Estimated by a model fitted to DFT

estimated DFT-HSE06 gives In on C's site next to Sr on Si's site in 4H-SiC in P63mc a pair binding energy for neutral defects (positive means attraction) of 2.36 eV.
estimated DFT-HSE06 predicts that the B-Sr pair (BHf–SrHf) in monoclinic hafnium oxide in P2$_{1}$/c has a pair binding energy for $\mathrm{B_{Hf}}^{1-}$ + $\mathrm{Sr_{Hf}}^{2-}$ -> ($\mathrm{B_{Hf}}$-$\mathrm{Sr_{Hf}}$)$^{3-}$ (positive means attraction) of 0.58 eV.
ML-estimated DFT-HSE06 gives the Y-H pair ($\mathrm{Y_{Al}}$–$\mathrm{H_{i}}$) in α-alumina in R-3c a pair binding energy for $\mathrm{Y_{Al}}^{0}$ + $\mathrm{H_{i}}^{1-}$ -> ($\mathrm{Y_{Al}}$-$\mathrm{H_{i}}$)$^{1-}$ (positive means attraction) of 0.45 eV.
ML-DFT-HSE06 predicts that the As-Y pair (AsN–YAl) in AlN (aluminum nitride) has a pair binding energy for $\mathrm{As_{N}}^{1+}$ + $\mathrm{Y_{Al}}^{0}$ -> ($\mathrm{As_{N}}$-$\mathrm{Y_{Al}}$)$^{1+}$ (positive means attraction) of 0.15 eV.